Rough figures, taken from calculations and perturbed at random

approximate HSE06 run on monoclinic HfO2, complex of substitutional Nb on the Hf sublattice and interstitial N (remark: Nb_Hf–N_i(-2) can rearrange into a lower defect; Nb_Hf–N_i can rearrange into a lower defect; N_i(-3) can rearrange into a lower defect; the host may rearrange around N_i(-3); N_i can rearrange into a lower defect) finished: binding energy (positive if they attract) (Nb_Hf(+1) + N_i(-3) → Nb_Hf–N_i(-2)) = 1.26 eV
approximate HSE06 run on low quartz (SiO2), nearest-neighbor pair of Zr on the Si site and a C atom occupying an O site (remark: C_O–Zr_Si(-2) has rearranged away from the named sites) finished: binding energy (attraction positive) for C_O(-2) + Zr_Si(0) → C_O–Zr_Si(-2) = 1.35 eV